- hexagonal Hf4GeC3 (space group #194): ML-r2SCAN meta-GGA cohesive energy 7.57 eV/atom
- Ni2CrTe3 (space group P2/m): ML-r2SCAN+rVV10 cohesive energy 3.72 eV/atom